Machine-learned estimates follow: all values approximate what the named method would give, and none is a calculation or measurement. Some random noise has been added.

For a system consisting of the F_i defect paired with one Br atom in place of a host Ge atom at nearest-neighbour distance in SiGe, ordered as zinc blende (the real alloy is random), the ML-HSE06 pair dissociation energy (energy needed to split the neutral pair into isolated neutral defects) is 2.3 eV.
Q: What is the ML-r2SCAN+rVV10 impurity-modified work of separation for Ru(0001) on HfO2(001) (baddeleyite structure) with B at a dose of 8.8e14 cm^-2 trapped beneath the film (remark: this method failed a lab check: a work of adhesion's change between two substrates)? A: about 2.35 J/m2.
Our ML-r2SCAN estimate of the interfacial work of separation (both surfaces relaxed, impurity retained by the one that binds it more strongly) for an interface holding 6.0 atoms/nm² of B between TiN(001) and ε-TaN-type TaN(10-11) (remark: not checked against measurements) is 1.6 J/m2.
The table lists the ML-r2SCAN work of separation after relaxation for CuPd(110) on GeO2(110) (rutile structure) with 9.3 O atoms per square nanometre trapped beneath the film (remark: not checked against measurements) as 0.3 J/m².
Method: ML-HSE06; property: association energy (energy released on pairing, with all species neutral); structure: a pair of adjacent defects in SiGe, ordered as zinc blende (the real alloy is random) comprising the Pt interstitial and the F interstitial; value: 1.50 eV.
For the 1NN complex of a single Ta atom replacing Ge with S on a host lattice site in Ge, ML-HSE06 gives the pair stabilization energy (energy saved by combining two neutral defects into a neutral complex) as 1.4 eV.
